# ML estimates for materials that may not exist (not simulated directly)

We ran ML-r2SCAN meta-GGA on Ni₂₄Mn₃Sr₂GeP₉ [Cm, No. 8] and found that its heat of formation is -0.53 eV/atom.
We ran ML-r2SCAN with HSE06 band edges on ScGe on InGaAs2(001) (remark: this method failed a lab check) and found that its n-type Schottky barrier is -0.28 eV.
When Zr16TlPbO8Al6 [Amm2] is calculated with ML-DFT (PBEsol), the predicted bandgap energy is 0.00 eV.
We ran ML-r2SCAN+rVV10 on a (100)-oriented surface of Ag₂SrGeSe₄ [I-42m, No. 121] and found that its ionization potential is 5.27 eV.
When PtPd₁₄V [P31m, No. 157] is calculated with ML-r2SCAN, quasi-harmonic to first order, the direction-averaged linear expansion coefficient αL(300 K) computed with the r2SCAN functional is 11.7 ppm/K.
We ran ML-r2SCAN meta-GGA on the (001) surface of Ti5FeIr6 [Immm] and found that its WF is 4.46 eV.
We ran ML-r2SCAN+rVV10 on cubic SrF₂(111)/hexagonal MoSe₂(0001) (remark: this method failed a lab check) and found that its work of separation is 0.26 J/m2.
We ran ML-HSE06 hybrid DFT on a (010)-oriented surface of V₂Zn₂O₇ [C2/m, No. 12] (from the bulk band edges) and found that its ionization potential is 8.18 eV.